Estimates for ideal, clean interfaces

Task: estimate the surrogate r2SCAN+rVV10 result for the Be (0001)/C (111) (diamond structure) interface (remark: this method failed its lab check).
Answer: work of separation W_sep 0.95 J/m^2

Q: What does surrogate r2SCAN+rVV10 give for the Fe (100) (Im-3m)/CrO2 (100) (P42/mnm) interface?
A: The work of separation W_sep is 2.13 J/m^2.

Q: What does surrogate r2SCAN+rVV10 give for the Th3Sb4 (110) (I-43d)/Si3Ge (112) (P-4m2) [diamond structure (110)] interface?
A: The work of separation W_sep is 1.73 J/m^2.

Q: What does surrogate r2SCAN+rVV10 give for the NbAs2 (10-1) (C2/m)/Mo2GaC (0001) (P63/mmc) interface?
A: The work of separation W_sep is 3.22 J/m^2.

Q: What does surrogate r2SCAN+rVV10 give for Os(0001) on Sr-ended SrZrO3(101) (orthorhombic perovskite structure) (remark: this method failed a lab check: a work of adhesion's change between two substrates)?
A: The work of separation W_sep is 0.92 J/m^2.

Task: estimate the surrogate r2SCAN+rVV10 result for the TmAu (110) (Pm-3m)/InSe (0001) (P-6m2) interface (remark: this method failed a lab check: work of separation).
Answer: work of separation W_sep 1.13 J/m^2

Q: What does surrogate r2SCAN+rVV10 give for K(110) on Ti-ended Ti2GaC(0001) (211 MAX structure) (remark: this method has passed no lab check, and failed one on pairs that react)?
A: The work of separation W_sep is 0.89 J/m^2.

Q: What does surrogate r2SCAN+rVV10 give for the Al (100) (Fm-3m)/ZrTe3 (10-1) (P21/m) interface?
A: The work of separation W_sep is 0.88 J/m^2.

Task: estimate the surrogate r2SCAN+rVV10 result for the BaNbO3 (111) (Pm-3m)/SrCl2 (111) (Fm-3m) interface (remark: this method failed a lab check: work of separation).
Answer: work of separation W_sep 0.68 J/m^2

Task: estimate the surrogate r2SCAN+rVV10 result for Nb(110) on Ti-ended PbTiO3(100) (tetragonal perovskite structure) (remark: this method failed a lab check: a work of adhesion's change between two substrates).
Answer: work of separation W_sep 2.52 J/m^2

Q: What does surrogate r2SCAN+rVV10 give for the MnAs (10-10) (P63/mmc)/W (110) (Im-3m) interface?
A: The work of separation W_sep is 2.98 J/m^2.

Q: What does surrogate r2SCAN+rVV10 give for the Ti (0001) (P63/mmc)/Sr2Ta2O7 (010) (Cmcm) interface (remark: this method failed a lab check: work of separation)?
A: The work of separation W_sep is 2.16 J/m^2.

Q: What does surrogate r2SCAN+rVV10 give for the MoP2 (111) (Cmc21)/MgPd (110) (Pm-3m) interface?
A: The work of separation W_sep is 2.4 J/m^2.

Q: What does surrogate r2SCAN+rVV10 give for the Zr2Ni (101) (I4/mcm)/ScSi (111) (Cmcm) interface?
A: The work of separation W_sep is 3.45 J/m^2.

Q: What does surrogate r2SCAN+rVV10 give for the Cu (110) (Fm-3m)/Nb3Au (100) (Pm-3n) interface?
A: The work of separation W_sep is 3.74 J/m^2.

Task: estimate the surrogate r2SCAN+rVV10 result for the Mo2N (001) (I41/amd)/Sr2Ge (001) (Pnma) interface (remark: this method failed a lab check: work of separation).
Answer: work of separation W_sep 1.57 J/m^2